Rough figures, taken from calculations and perturbed at random

Within approximate r2SCAN, S in interstitial configuration [0] in silicon is found to have a long-range migration barrier (in all three dimensions) of 1.97 eV.
Ca-site Al with an adjacent Ca vacancy, q = -1 in CaF2 (Fm-3m) (fluorite-type) was studied in approximate r2SCAN, where its energy barrier for diffusion (excluding formation) (in all three dimensions) equals 1.43 eV.
Within approximate r2SCAN, N migration by the interstitial mechanism in YF3 (Pnma) (orthorhombic, charge -3) (remark: r2SCAN's barrier changed by +0.31 eV from the smaller supercell to the larger, so it may not be converged in the cell's size) is found to have a migration energy (along [0 0 1]) of 1.14 eV.
Br(i)^-1 in θ-Al2O3 was studied in approximate r2SCAN (remark: In r2SCAN a form with the displaced host atom further from the guest, or the host further rearranged, lies up to 0.5 eV below the lowest compact form), where its energy barrier for diffusion (excluding formation) (along [0 1 0]) equals 1.59 eV.